Estimates, from a fitted model

For each compound: ML-estimated static dielectric constant; ML-estimated Debye temperature [K]
Bi2SrO4 | 18.2 200
CuMgO2 | 12.2 570
Cu2Mo3O4 | 16.5 390
YNdGe2S7 (space group #5) | 12.6 280
K2HfS3O12 (space group Pnnm) | 8.1 320
CsLaTe2 (space group #166) | 10.9 150
Sr2LaSbO6 | 17.8 420
Ho2Zr2O7 | 34.5 520
Li2.3Na0.7NbB0.076O4.115 | 13.8 530
Tb2GeSeO4 | 14.8 350
Fe2W3O8 | 14.6 380
BaLi2Ta2O7 | 41.0 440
AlCu0.85Ag0.15Se2 | 8.3 260
EuCuS2O8 | 8.1 350
PbTi0.4Ru0.6O3 | 147 290
LiMg0.87Zn0.13PO4 | 7.2 670
NaPbI2Cl | 18.0 130
TbMnS3 | 19.4 310
Sr2ZnSi2S7 | 8.8 310
NiCu2S0.25P0.75O6 | 8.3 410
K2Ba3Mn2P6O21 | 8.5 370
Ca0.89Sr0.11MnO3 | 38.8 620
Gd2SBr2O11 | 8.9 290
Ca2MgCrO6 | 15.5 570